Surrogate-model predictions

formula & functional & remark & result \\
\hline
body-centered tetragonal In(110)/monoclinic Nb$_{2}$Se(100) interface & surrogate r2SCAN+rVV10 & - & work of interfacial separation 1.42 J m-2 \\
4H SiC(10$\bar{1}$0)/wurtz-stannite Cu$_{2}$ZnSiS$_{4}$(110) interface & surrogate r2SCAN+rVV10 & - & work of interfacial separation 1.71 J m-2 \\
Pm-3m SrMg(100) on Pm-3m Ca3SnO(100) & surrogate r2SCAN+rVV10 & this method failed a lab check: work of separation & work of interfacial separation 1.02 J m-2 \\
Sc(0001)/Ti-terminated Ti$_{2}$SC(0001) & surrogate r2SCAN+rVV10 & this method has passed no lab check, and failed one on pairs that react & work of separation (WoS) 3.37 J m-2 \\
monoclinic NbAs$_{2}$(20$\bar{1}$)/WC-type MoP(10$\bar{1}$0) interface & surrogate r2SCAN+rVV10 & - & work of interfacial separation 1.69 J m-2 \\
tetragonal Nb$_{5}$Ge$_{3}$(110)/rhombohedral InSe(0001) interface & surrogate r2SCAN+rVV10 & this method failed a lab check: work of separation & work of interfacial separation 1.78 J m-2 \\
Fm-3m Ir(100) on Fddd TiGe2(010) & surrogate r2SCAN+rVV10 & - & work of interfacial separation 4.57 J m-2 \\
F-43m AlP(100) on Pm-3m KMnF3(100) & surrogate r2SCAN+rVV10 & - & work of interfacial separation 1.57 J m-2 \\
cubic ZrIr$_{3}$(111)/orthorhombic CrSBr(001) interface & surrogate r2SCAN+rVV10 & this method failed a lab check: work of separation & work of interfacial separation 0.58 J m-2 \\
bcc Nb(111)/α-Pt$_{2}$Si(100) interface & surrogate r2SCAN+rVV10 & - & work of interfacial separation 4.27 J m-2 \\
Pu2C3-type Y$_{2}$C$_{3}$(100)/cubic Yb(100) interface & surrogate r2SCAN+rVV10 & - & work of interfacial separation 1.88 J m-2 \\
fcc Al(100)/hexagonal MoC(10$\bar{1}$1) interface & surrogate r2SCAN+rVV10 & - & work of interfacial separation 3.45 J m-2 \\
Ti(0001)/MgWO$_{4}$($\bar{1}$11) & surrogate r2SCAN+rVV10 & this method failed a lab check: a work of adhesion's change between two substrates & work of separation (WoS) 3.53 J m-2 \\
tetragonal Ag$_{2}$BaGeS$_{4}$(001)/rutile CoF$_{2}$(100) interface & surrogate r2SCAN+rVV10 & - & work of interfacial separation 0.65 J m-2 \\
Im-3m Cr(100) on Ima2 Ba2In2O5(100) & surrogate r2SCAN+rVV10 & this method failed a lab check: work of separation & work of interfacial separation 3.52 J m-2 \\
stannite Ag$_{2}$ZnSnS$_{4}$(001)/rhombohedral MoS$_{2}$(0001) interface & surrogate r2SCAN+rVV10 & - & work of interfacial separation 0.39 J m-2 \\